Neural-network predictions for known or invented materials.

ML-DFT (r2SCAN) run on K2PbCdF6 (P21/c), (320) surface finished: surface energy = 0.34 J/m²
ML-DFT (r2SCAN) run on Sr13Ir2 (No. 2) finished: shear modulus = 7.9 GPa
ML-DFT (r2SCAN) run on fcc copper, isolated Pd impurity finished: heat of solution from its element = -0.33 eV
an ML model of a dielectric-dependent hybrid with spin–orbit coupling run on β-Al0.5Ga1.5O3/β-Al1.25Ga0.75O3 on β-Al0.5Ga1.5O3(−201) (remark: this method failed a lab check) finished: hole barrier from the first layer into the second = 0.26 eV
ML-DFT (r2SCAN) run on Ni2InSn2 (Pmmn) finished: energy of formation = -0.17 eV per atom
ML-r²SCAN+rVV10 run on LiTl5Ag4O10 (No. 12) finished: estimated band gap = 0.00 eV
ML-DFT (r2SCAN) run on (Ge0.67Ti0.33)O2 glass (remark: a learned potential made the glass) finished: static dielectric constant = 9.0
ML-r²SCAN with HSE06 band edges run on wurtzite-stannite silver zinc tin sulfide, P on the S site (P_S), in the growth environment that most promotes this defect (remark: further charges may be stable) finished: formation energy with Fermi level in mid gap = 1.47 eV
ML-DFT (r2SCAN) run on Ni10InGa3O16 (20-1) surface (No. 10) finished: ionization potential = 5.04 eV
ML-r²SCAN+rVV10 with HSE06 band edges run on Sn(100) on Ta2O5(111) finished: electron barrier = 0.98 eV
ML-r²SCAN with HSE06 band edges run on La2Zr2O7 (lanthanum zirconate) (No. 227), Co on the Zr site (Co_Zr), in the growth environment that most promotes this defect (remark: further charges may be stable) finished: formation energy with Fermi level in mid gap = 0.93 eV
ML-r²SCAN+U run on Y2MgCoO6 (No. 84) finished: bulk modulus = 171 GPa
ML-hybrid DFT (HSE06) run on Ga4BiSb3 (No. 31) finished: estimated band gap = 0.38 eV
ML-DFT (r2SCAN) run on tin indium germanium oxide glass (Sn0.44In0.32Ge0.24O1.84) (remark: a learned potential made the glass) finished: static dielectric constant = 13.8
ML-DFT (r2SCAN) run on Ca5(BO3)3F (No. 62) finished: hole mass = 4.5 m_e
ML-r²SCAN+rVV10 run on tin indium titanium oxide glass (Sn0.59In0.25Ti0.16O1.875) (remark: a learned potential made the glass) finished: Young's modulus = 123 GPa
ML-r²SCAN+U run on MgNiO2 (11-1) surface (No. 12), from the bulk band edges finished: ionization potential = 5.14 eV
ML-HSE06 with spin–orbit coupling run on In0.25Ga0.75P/In0.3125Al0.6875As0.3125Sb0.6875 on GaAs(001) (remark: this method failed a lab check) finished: electron barrier from the first layer into the second = -0.18 eV
ML-DFT (r2SCAN) run on RbBi(SeO4)2 (No. 51) finished: energy of formation = -1.08 eV per atom
ML-G0W0 with spin-orbit coupling run on InSnBr4 (No. 12) finished: estimated band gap = 2.93 eV
ML-DFT (r2SCAN) run on Nb4Pt7Sn6 (111) surface (No. 229) finished: surface energy = 0.98 J/m²
an ML model of a dielectric-dependent hybrid with spin–orbit coupling run on BaTiO3/Sr0.5Pb0.5TiO3 on LaScO3(001) (remark: this method failed a lab check) finished: hole barrier from the first layer into the second = -0.60 eV
ML-DFT (r2SCAN) run on Ce3AgGeS7 (No. 173) finished: mean linear thermal expansion at 300 K = 11.2 ppm/K
ML-hybrid DFT (HSE06) run on Sr2PtO4 (No. 55) finished: electronic permittivity = 4.46